To the reader: each result here is what a machine-learned model estimates the named functional would give, not a calculation or measurement. Some random noise has been added.

The interface segregation energy that ML-r2SCAN assigns to bismuth on the Si sublattice where Sc0.9Al0.1O1.5 meets silicon(001) (remark: an idealized interface; a learned potential made the glass) is -0.51 eV.
Note on gallium on the Ge sublattice where titanium trialuminide meets germanium(111) (remark: an idealized interface): energy of segregation (dopant at the optimal interface site minus dopant in the semiconductor) with ML-r2SCAN is about -0.7 eV.
For the minimum segregation energy (interface minus semiconductor interior, at the most favourable site) for one manganese atom in an interstitial position placed at the HfO1.22N0.52-on-SiGe(001) interface (remark: an idealized interface; a learned potential made the glass), the ML-r2SCAN value is -0.6 eV.
Note on the nitrogen-chlorine pair (N_i–Cl_i) in α-Ge: binding energy Eb (isolated defects minus complex) for neutral pair from neutral constituents with ML-HSE06 is 0.95 eV.
In ML-HSE06, the binding energy (positive if they attract) (between neutral defects) associated with a complex of a N substitutional on O and interstitial Mo in monoclinic Ga2O3 is 4.06 eV.
For In on Ge's site next to Mg on Ge's site in diamond-cubic Ge (Fd-3m), ML-HSE06 gives the pair binding energy (neutral pair from neutral constituents, positive if bound) as about 0.24 eV.
We consider an extra ruthenium atom between lattice sites in the interfacial region of iron germanide (FeSi type)/germanium(001) (remark: an idealized interface), for which the ML-r2SCAN bulk-to-interface transfer energy (dopant energy at the best interface site minus that in the semiconductor) is -3.4 eV.
The ML-r2SCAN dopant segregation energy (positive if the dopant prefers the semiconductor interior to every interface site) for an interface between ditantalum silicide (CuAl2 type) and silicon(001) containing an extra chromium atom between lattice sites (remark: an idealized interface) is -2.42 eV.
The segregation energy (minimum dopant energy over interface sites minus its energy within the semiconductor) for an interstitial tantalum atom at the interface of silicon(111) with an overlayer of Mo8P5 (remark: an idealized interface), according to ML-r2SCAN, is -2.8 eV.
Next is Te on Ge's site next to interstitial Co in diamond-cubic Ge (Fd-3m), where ML-HSE06 puts the pair binding energy (> 0 is attractive) for neutral defects at about 0.66 eV.
For reference, the ML-HSE06 binding energy (positive if they attract) (between neutral defects) for C on Ge's site next to W on Si's site in zinc-blende SiGe (F-43m, an ordered alloy) is 1.1 eV.
The predicted impurity-modified work of separation for copper(001) bonded to FeSi-structured cobalt monosilicide (110) with an amount of silicon equivalent to 1/3 ML in between (remark: not checked against measurements), using ML-r2SCAN, is about 2.6 J/m².
Using ML-r2SCAN, we find that the solute segregation energy (energy with the dopant at its preferred interface site less that with it in the semiconductor) for calcium on SiGe(001) with a single fluorine interstitial at the interface (remark: an idealized interface) is -3.63 eV.
